Surrogate-model predictions for materials that may not exist.

When AsCr2Rh2S12Sb (P42nm) is calculated with ML-r2SCAN+U, the electron effective mass along the c axis is 1.77 m_0.